crystal	symmetry	theory	result
AlRe4Pt	No. 65	ML-r²SCAN	B0 307 GPa
VCa5N6	No. 12	ML-HSE	predicted bandgap 0.5 eV